Values estimated by a neural network for known or invented materials (not calculations)

Calculations on a β-Ga1.75Al0.25O3/β-In0.5Al0.5GaO3 heterostructure, (010) orientation, at the in-plane lattice constant of β-Al0.75Ga1.25O3 with an ML model of a dielectric-dependent hybrid + spin-orbit coupling (remark: this method failed a lab check) yield a band offset VBM(β-Al0.25Ga1.75O3) − VBM(β-Al0.5In0.5GaO3) of -0.2 eV.
With an ML model of a dielectric-dependent hybrid + spin-orbit coupling, we obtain for NaTaO3/KTa0.75Nb0.25O3 on LSAT(001) (remark: this method failed a lab check) a band offset VBM(NaTaO3) − VBM(KTa0.75Nb0.25O3) of -0.2 eV.
With an ML model of a dielectric-dependent hybrid + spin-orbit coupling, we obtain for PbTiO3/AgTaO3 on PbSn0.5Ti0.5O3(001) (remark: this method failed a lab check) a band offset VBM(PbTiO3) − VBM(AgTaO3) of 0.5 eV.
With an ML model of a dielectric-dependent hybrid + spin-orbit coupling, we obtain for an Y0.5Bi0.5Al0.25In0.75O3/Ag0.5K0.5NbO3 heterostructure, (001) orientation, at the in-plane lattice constant of SrTi0.75Ge0.25O3 (remark: this method failed a lab check) a band offset VBM(Y0.5Bi0.5Al0.25In0.75O3) − VBM(K0.5Ag0.5NbO3) of 0.5 eV.
Calculations on a β-Ga2O3/β-AlGaO3 heterostructure, (−201) orientation, at the in-plane lattice constant of β-Al1.5Ga0.5O3 with an ML model of a dielectric-dependent hybrid + spin-orbit coupling (remark: this method failed a lab check) yield a band offset VBM(β-Ga2O3) − VBM(β-AlGaO3) of 0.2 eV.
With an ML model of a dielectric-dependent hybrid + spin-orbit coupling, we obtain for an Ag0.5K0.5NbO3/KNb0.25Ta0.75O3 heterostructure, (001) orientation, at the in-plane lattice constant of NdGaO3 (remark: this method failed a lab check) a band offset VBM(K0.5Ag0.5NbO3) − VBM(KTa0.75Nb0.25O3) of 0.8 eV.
With an ML model of a dielectric-dependent hybrid + spin-orbit coupling, we obtain for a SrZrO3/Ag0.5K0.5NbO3 heterostructure, (001) orientation, at the in-plane lattice constant of BaTiO3 (remark: this method failed a lab check) a band offset VBM(SrZrO3) − VBM(K0.5Ag0.5NbO3) of -0.8 eV.
Calculations on β-Al0.25In0.25Ga1.5O3/β-In0.25Ga1.75O3 on β-Al1.5Ga0.5O3(−201) with an ML model of a dielectric-dependent hybrid + spin-orbit coupling (remark: this method failed a lab check) yield a band offset VBM(β-Al0.25In0.25Ga1.5O3) − VBM(β-In0.25Ga1.75O3) of 0.0 eV.
Calculations on a Ba0.5Sr0.5Zr0.25Sn0.75O3/SrSnO3 heterostructure, (001) orientation, at the in-plane lattice constant of K0.5Ag0.5NbO3 with an ML model of a dielectric-dependent hybrid + spin-orbit coupling (remark: this method failed a lab check) yield a band offset VBM(Ba0.5Sr0.5Zr0.25Sn0.75O3) − VBM(SrSnO3) of 0.1 eV.
Calculations on a BaZrO3/LaIn0.25Al0.75O3 heterostructure, (001) orientation, at the in-plane lattice constant of KTaO3 with an ML model of a dielectric-dependent hybrid + spin-orbit coupling (remark: this method failed a lab check) yield a band offset VBM(BaZrO3) − VBM(LaAl0.75In0.25O3) of -0.3 eV.
With an ML model of a dielectric-dependent hybrid + spin-orbit coupling, we obtain for a KNbO3/LaLu0.5Al0.5O3 heterostructure, (001) orientation, at the in-plane lattice constant of SrTiO3 (remark: this method failed a lab check) a band offset VBM(KNbO3) − VBM(LaAl0.5Lu0.5O3) of -0.3 eV.
Calculations on a β-Al0.5In0.25Ga1.25O3/β-Ga0.5Al1.5O3 heterostructure, (−201) orientation, at the in-plane lattice constant of β-AlGaO3 with an ML model of a dielectric-dependent hybrid + spin-orbit coupling (remark: this method failed a lab check) yield a band offset VBM(β-Al0.5In0.25Ga1.25O3) − VBM(β-Al1.5Ga0.5O3) of 0.6 eV.
With an ML model of a dielectric-dependent hybrid + spin-orbit coupling, we obtain for a β-Ga0.75Al1.25O3/β-Ga0.5Al1.5O3 heterostructure, (−201) orientation, at the in-plane lattice constant of β-Al0.75In0.25GaO3 (remark: this method failed a lab check) a band offset VBM(β-Al1.25Ga0.75O3) − VBM(β-Al1.5Ga0.5O3) of 0.1 eV.
With an ML model of a dielectric-dependent hybrid + spin-orbit coupling, we obtain for a KNbO3/Y0.5La0.5InO3 heterostructure, (001) orientation, at the in-plane lattice constant of Y0.5Bi0.5LuO3 (remark: this method failed a lab check) a band offset VBM(KNbO3) − VBM(La0.5Y0.5InO3) of 0.3 eV.
Calculations on a KSb0.75Ta0.25O3/SrHfO3 heterostructure, (001) orientation, at the in-plane lattice constant of PbHfO3 with an ML model of a dielectric-dependent hybrid + spin-orbit coupling (remark: this method failed a lab check) yield a band offset VBM(KTa0.25Sb0.75O3) − VBM(SrHfO3) of 0.1 eV.
Calculations on β-Al1.5In0.5O3/β-AlIn0.5Ga0.5O3 on β-Al0.75In0.25GaO3(−201) with an ML model of a dielectric-dependent hybrid + spin-orbit coupling (remark: this method failed a lab check) yield a band offset VBM(β-Al1.5In0.5O3) − VBM(β-AlIn0.5Ga0.5O3) of -0.3 eV.